Surrogate-model predictions

orthorhombic LiC(011) covered by fcc Au(111)
functional: estimated r2SCAN+rVV10
remark: this method failed a lab check: work of separation
work of separation: 1.01 J/m²

AuCu3-type TmIn3(110) covered by cubic Cu3Au(110)
functional: estimated r2SCAN+rVV10
work of separation: 2.48 J/m²

defect chalcopyrite ZnIn2Se4(001) covered by fcc Pt(100)
functional: estimated r2SCAN+rVV10
remark: this method failed a lab check: work of separation
work of separation: 1.98 J/m²

tetragonal Ca4As2O(001) covered by tetragonal Mo2B(101)
functional: estimated r2SCAN+rVV10
remark: this method failed a lab check: work of separation
work of separation: 1.78 J/m²